* Zn<sub>5</sub>(TeO<sub>3</sub>)<sub>4</sub>At<sub>2</sub> (#15): ML-r2SCAN+U+rVV10 effective mass of a hole (m*<sub>h</sub>) 3.7 m_0
* Cs<sub>2</sub>SrSn<sub>2</sub>Se<sub>4</sub> (#12): ML-r2SCAN+rVV10 effective mass of a hole (m*<sub>h</sub>) 0.69 m_0
* YLuMgIrO<sub>6</sub> (#146): ML-DFT-r2SCAN effective mass of a hole (m*<sub>h</sub>) 5.6 m_0
* C11H5NaCl2F5N (P-1): ML-r2SCAN+rVV10 effective mass of a hole (m*<sub>h</sub>) 8.6 m_0
* Cs3NaF4 (C2/m): ML-DFT-r2SCAN effective mass of a hole (m*<sub>h</sub>) 4.9 m_0
* Na<sub>2</sub>LiBAs<sub>2</sub> (#64): ML-r2SCAN+rVV10 effective mass of a hole (m*<sub>h</sub>) 0.72 m_0
* Li<sub>2</sub>BiTaO<sub>6</sub> (#148): ML-DFT-r2SCAN effective mass of a hole (m*<sub>h</sub>) 2.73 m_0
* SrGa<sub>2</sub>SnO<sub>6</sub> (#146): ML-DFT-r2SCAN effective mass of a hole (m*<sub>h</sub>) 5.7 m_0